Estimates, from a fitted model

# ML-estimated Debye characteristic temperature [K]; ML-estimated formation enthalpy [eV/atom]; ML-estimated mean atomic volume [Å³ per atom]; ML-estimated bulk modulus K [GPa]
Dy₂Ga₄Mo₃ 340, -0.43, 17.97, 130
RhS₈Ta₄ 290, -1.2, 17.78, 90
CoNb 380, -0.18, 14.12, 220
Cs₉In₅Br₂O₁₁ 190, -1.8, 24.8, 37
LaRu₄Co₁₂ 360, -0.02, 13.15, 180
SmIrZn 220, -0.64, 19.39, 110
Zr2Cr15S15 380, -0.9, 15.53, 90